The (100) surface plane of Ti2IrCo in No. 225 was studied in ML-BEEF-vdW, on RPBE's structures, where its E_ads(H) from BEEF-vdW equals -0.7 eV.

The (0001) surface plane of AuAg3S2 in No. 155 was studied in an ML model of the study of adsorption in HSE06 (starting from r2SCAN+rVV10's structures), where its hybrid-DFT (HSE06) adsorption energy for *O equals 2.6 eV.

Within ML-r2SCAN, the (10-1) surface plane of PdP2O6 in No. 15 is found to have an E_ads of CO (r2SCAN) of -1.3 eV.

Within ML-r2SCAN, the (110) surface plane of AuFeTi2 in No. 63 is found to have a ΔE_S* (r2SCAN) of -3.0 eV.

Within ML-RPBE, the (101) surface plane of Ge3(SO4)4·14H2O in No. 2 is found to have a H adsorption energy (RPBE) of 0.9 eV.

The (001) surface plane of Al2Co5As in No. 15 was studied in ML-RPBE, where its C adsorption energy (RPBE) equals 1.9 eV.

Within an ML model of the study of adsorption in HSE06 (starting from r2SCAN's structures), the (100) surface plane of Be9ScLiSi2 in No. 140 is found to have a hybrid-DFT (HSE06) adsorption energy for *H of -1.1 eV.

Within an ML model of the study of adsorption in HSE06+D4 (starting from r2SCAN's structures), the (012) surface plane of Ni4Ir4Fe in No. 69 is found to have a nitrogen adsorption energy E_ads at the HSE06-D4 level of -0.8 eV.

The (211) surface plane of Ga3Ag3Mg2 in No. 47 was studied in ML-BEEF-vdW, on RPBE's structures, where its E_ads(H) from BEEF-vdW equals 0.2 eV.

Within ML-RPBE, the (0001) surface plane of AlNiCo3Ge3 in No. 146 is found to have a N adsorption energy (RPBE) of 0.3 eV.

The (110) surface plane of IrVTa2 in No. 225 was studied in ML-r2SCAN, where its E_ads of H2O (r2SCAN) equals -0.9 eV.

The (211) surface plane of Pd2LaSr2 in No. 127 was studied in ML-r2SCAN, where its ΔE_S* (r2SCAN) equals -3.5 eV.